Surrogate-model predictions

Calculations on Nb3Si2(100) [P4/mbm] on a MgB2(10-10) [P6/mmm] substrate with estimated r²SCAN+rVV10 yield a work of separation of 4.47 J/m².
With estimated r²SCAN+rVV10, we obtain for Au(110) [Fm-3m] on a BaTiO3(100) [P4mm] substrate (remark: this method failed a lab check: work of separation) a work of separation of 1.08 J/m².
With estimated r²SCAN+rVV10, we obtain for P-3m1 SiTe2(0001) on Cmcm Hf3AlN(001) a work of separation of 2.3 J/m².
With estimated r²SCAN+rVV10, we obtain for Ba(110) on NiSi(210) (MnP structure) (remark: this method has passed no lab check, and failed one on pairs that react) a work of separation of 2.3 J/m².
Calculations on CuAu3(100) [Pm-3m] on a RuB2(110) [Pmmn] substrate with estimated r²SCAN+rVV10 yield a work of separation of 3.11 J/m².
With estimated r²SCAN+rVV10, we obtain for MgB-terminated aluminium diboride-type MgB2(10−14) with a Zr(0001) overlayer (remark: this method has passed no lab check, and failed one on pairs that react) a work of separation of 3.7 J/m².
Calculations on Ca-terminated orthorhombic perovskite-type CaTiO3(010) with a Mo(110) overlayer with estimated r²SCAN+rVV10 (remark: this method failed a lab check: a work of adhesion's change between two substrates) yield a work of separation of 1.36 J/m².
Calculations on Pm-3m SrTl(110) on P-6m2 InSe(0001) with estimated r²SCAN+rVV10 (remark: this method failed a lab check: work of separation) yield a work of separation of 0.66 J/m².
Calculations on Ca(001) on TaC(110) (rock salt structure) with estimated r²SCAN+rVV10 (remark: this method has passed no lab check, and failed one on pairs that react) yield a work of separation of 3.08 J/m².
With estimated r²SCAN+rVV10, we obtain for YMg(100) [Pm-3m] on an AlGa3N4(010) [Cm] [wurtzite (11-20)] substrate (remark: this method failed a lab check: work of separation) a work of separation of 3.41 J/m².
Calculations on P42/mnm CrO2(110) on Fm-3m TiC(100) with estimated r²SCAN+rVV10 yield a work of separation of 3.02 J/m².
With estimated r²SCAN+rVV10, we obtain for Pm-3m TiRe(111) on Pmc21 AlGaN2(100) [wurtzite (11-20)] (remark: this method failed a lab check: work of separation) a work of separation of 3.46 J/m².
Calculations on PtSn(10-10) [P63/mmc] on a Pt(111) [Fm-3m] substrate with estimated r²SCAN+rVV10 yield a work of separation of 2.76 J/m².
With estimated r²SCAN+rVV10, we obtain for P6/mmm YB2(11-20) on Pm-3m UO3(100) (remark: this method failed a lab check: work of separation) a work of separation of 2.7 J/m².
Calculations on HfRu(110) [Pm-3m] on a KLaTe2(10-14) [R-3m] substrate with estimated r²SCAN+rVV10 (remark: this method failed a lab check: work of separation) yield a work of separation of 1.43 J/m².
With estimated r²SCAN+rVV10, we obtain for PrHg(110) [Pm-3m] on a PrMg(110) [Pm-3m] substrate a work of separation of 2.08 J/m².
Calculations on Au(100) [Fm-3m] on a Pb(111) [Fm-3m] substrate with estimated r²SCAN+rVV10 yield a work of separation of 1.97 J/m².
With estimated r²SCAN+rVV10, we obtain for SiGe(110) [F-43m] on a Bi2MoO6(120) [Pca21] substrate a work of separation of 1.36 J/m².
With estimated r²SCAN+rVV10, we obtain for RuAl(100) [Pm-3m] on a ScGe(001) [Cmcm] substrate a work of separation of 4.7 J/m².
Calculations on I-42d AgGaTe2(101) on C2/c Ta2O5(100) with estimated r²SCAN+rVV10 yield a work of separation of 0.34 J/m².
With estimated r²SCAN+rVV10, we obtain for Co(10-11) [P63/mmc] on a NbGa3(001) [I4/mmm] substrate a work of separation of 3.71 J/m².
With estimated r²SCAN+rVV10, we obtain for TiAl3(112) [I4/mmm] on an YPt3(110) [Pm-3m] substrate a work of separation of 4.58 J/m².
With estimated r²SCAN+rVV10, we obtain for Fm-3m Pd(110) on I4/mcm KInTe2(110) (remark: this method failed a lab check: work of separation) a work of separation of 2.08 J/m².
Calculations on P(010) [Cmce] on a CsPbBr3(010) [Pnma] substrate with estimated r²SCAN+rVV10 yield a work of separation of 0.28 J/m².
With estimated r²SCAN+rVV10, we obtain for Ru(10-10) [P63/mmc] on a CdAs2(100) [I4122] substrate (remark: this method failed a lab check: work of separation) a work of separation of 2.53 J/m².
Calculations on ThNi2(0001) [P6/mmm] on a PbF2(111) [Fm-3m] substrate with estimated r²SCAN+rVV10 (remark: this method failed a lab check: work of separation) yield a work of separation of 1.32 J/m².
Calculations on FeB-type TiB(210) with a Ga(010) overlayer with estimated r²SCAN+rVV10 (remark: this method has passed no lab check, and failed one on pairs that react) yield a work of separation of 2.89 J/m².
Calculations on Pm-3m HoTl(110) on C2/c GdNbO4(010) with estimated r²SCAN+rVV10 (remark: this method failed a lab check: work of separation) yield a work of separation of 1.34 J/m².
Calculations on CoB(110) [Pnma] on a KMnF3(100) [Pm-3m] substrate with estimated r²SCAN+rVV10 (remark: this method failed a lab check: work of separation) yield a work of separation of 1.33 J/m².
Calculations on Mo3Al2C(100) [P4132] on a TaN(100) [Fm-3m] substrate with estimated r²SCAN+rVV10 yield a work of separation of 4.01 J/m².
With estimated r²SCAN+rVV10, we obtain for AuZn(111) [Pm-3m] on an AlSb(111)A [F-43m] substrate (remark: this method failed a lab check: work of separation) a work of separation of 1.66 J/m².
With estimated r²SCAN+rVV10, we obtain for P6/mmm ScB2(0001) on R-3c NdAlO3(0001) (remark: this method failed a lab check: work of separation) a work of separation of 2.3 J/m².